Estimates from a network trained on simulations for real and hypothetical materials (not simulated directly)

* CdSe–Hg0.25Cd0.625Mg0.125Se0.625Te0.375 heterointerface on GaSb(110): ML-HSE06 + spin-orbit coupling (remark: this method failed a lab check) hole barrier from the first layer into the second -0.56 eV